Estimates, from a fitted model

# ML-estimated heat conductivity [W/(m K)]; ML-estimated Debye temperature [kelvins]; ML-estimated melting temperature T_m [kelvin]; ML-estimated formation enthalpy [eV per atom]
Mo0.99Ti0.01Cl6 (space group Pnma, orthorhombic) is 1.33 169 394 -0.89
Tl3NbS3.64Se0.36 is 0.359 133 913 -0.68
Gd3B5O12 is 6.4 601 1720 -3.26
Al5O8Rb is 4.59 587 1981 -3.32
FPPbS3Sn is 0.64 187 878 -0.82
CoH3O7SY is 2.22 443 966 -1.91
GaKO6Si2 is 3.83 533 1551 -2.84
Fe2MnSn0.8Sb0.2 is 5.5 328 1428 -0.05
Sc0.21Yb1.79Si2O7 is 4.17 501 2159 -3.49
Zr3Ni4P4 is 6.7 478 1916 -1.07
Cl6PbTl4 (space group R-3c, rhombohedral) is 0.309 122 641 -1.10
KPHgS3 is 0.67 174 750 -0.69
Ca0.98Sr0.02H2O2 is 12.6 407 1026 -2.05
NdIr5Rh is 17.4 288 2194 -0.25
Ge2LuNi2 is 22.7 298 1625 -0.65
InBiTe3 is 0.56 149 855 -0.27